Values estimated by a neural network (not simulated directly)

W-Zr-Cu-Al compound WZr2Cu3Al3 (Amm2) by ML-r2SCAN meta-GGA → bulk modulus 149 GPa
Ba-Pt-Ag compound BaPtAg2 (Cmcm) by ML-r2SCAN meta-GGA → bulk modulus 60 GPa